Rough figures, taken from calculations and perturbed at random

Calculations on the Mg_{Ga}–Ga_{i} complex in beta-Ga2O3 in C2/m, no. 12 with approximate DFT-HSE06 yield a complex binding energy (neutral pair from neutral constituents, energy cost of separating the pair) of 3.95 eV.
With approximate DFT-r2SCAN, we obtain for vacancy-mediated Ag diffusion on the Ti sublattice in rock-salt TiC in Fm-3m, no. 225 (remark: The search reached its limit of time before it had tried every likely hop, so a lower path is likelier than usual; The C atoms round a vacancy of Ti can bond to each other in many ways, of which a search meets only some) a three-dimensional migration energy of 5.42 eV.
Calculations on Cr_{i} diffusion in bulk 2H-WSe2 in P6_3/mmc, no. 194 (1+ charge state, unpaired electrons: 5) with approximate DFT-r2SCAN yield a migration barrier within the (0 0 1) plane of 0.76 eV.
Calculations on the P_{C}–P_{C} complex in diamond (C) with approximate DFT-HSE06 (remark: P_C–P_C(-1) has rearranged away from the named sites; the host may rearrange around P_C–P_C(-1)) yield a complex binding energy (P_{C}× + P_{C}× + e⁻ ⇌ (P_{C}–P_{C})′, energy cost of separating the pair) of 2.84 eV.
With approximate DFT-HSE06, we obtain for the N_{O}–H_{i} complex in monoclinic ZrO2 in P2_1/c, no. 14 (remark: N_O–H_i(+6) may not be converged; N_O–H_i(+5) may not be converged) a (+6/+5) charge transition level above the VBM of 0.94 eV.
With approximate DFT-r2SCAN, we obtain for B_{i} diffusion in fcc Au in Fm-3m, no. 225 a three-dimensional migration energy of 0.78 eV.
Calculations on the Ag_{Cd}–As_{Te} complex in zinc-blende CdTe in F-43m, no. 216 with approximate DFT-HSE06 (remark: the host may rearrange around Ag_Cd–As_Te(0); the host may rearrange around As_Te(+1)) yield a complex binding energy (Ag_{Cd}′ + As_{Te}• ⇌ (Ag_{Cd}–As_{Te})×, energy cost of separating the pair) of 0.36 eV.
Calculations on the S_{Si}–Te_{Si} complex in c-Si with approximate DFT-HSE06 yield a complex binding energy (S_{Si}• + Te_{Si}• ⇌ (S_{Si}–Te_{Si})••, energy cost of separating the pair) of 2.1 eV.
With approximate DFT-HSE06, we obtain for Li on Zn's site next to a vacancy of In in InGaZnO4 in P2/m (an ordered alloy) (remark: the host may rearrange around Li_Zn–v_In(-1); Li_Zn–v_In can rearrange into a lower defect) a (-1/-3) charge transition level above the VBM of 1.95 eV.
Calculations on Co_{i} diffusion in θ-Al2O3 in C2/m, no. 12 (neutral charge state, unpaired electrons: 1) with approximate DFT-r2SCAN yield a ΔE_m ([0 1 0] direction) of 0.11 eV.
Calculations on the H_{i}–H_{i} complex in B1 MgO with approximate DFT-HSE06 yield a complex binding energy (H_{i}• + H_{i}• ⇌ (H_{i}–H_{i})••, energy cost of separating the pair) of -0.23 eV.
With approximate DFT-r2SCAN, we obtain for vacancy-mediated Mo diffusion on the Ta sublattice in WC-type TaN in P-6m2, no. 187 a migration barrier within the (0 0 1) plane of 3.71 eV.
Calculations on Ge migration by the interstitial mechanism in Si2N2O in Cmc21 (orthorhombic, charge 0) with approximate DFT-r2SCAN yield a ΔE_m ([0 0 1] direction) of 1.02 eV.
Calculations on the N_{O}–Y_{Hf} complex in HfO2 in Pca2_1, no. 29 with approximate DFT-HSE06 yield a (+2/+1) charge transition level above the VBM of 1.7 eV.
With approximate DFT-HSE06, we obtain for the Al_{Ge}–F_{O} complex in α-quartz GeO2 a complex binding energy (neutral pair from neutral constituents, energy cost of separating the pair) of 4.6 eV.
With approximate DFT-HSE06, we obtain for the Al_{Sn}–Zn_{Sn} complex in rutile SnO2 in P4_2/mnm, no. 136 (remark: the host may rearrange around Al_Sn–Zn_Sn(-1)) a complex binding energy (Al_{Sn}′ + Zn_{Sn}× ⇌ (Al_{Sn}–Zn_{Sn})′, energy cost of separating the pair) of 0.77 eV.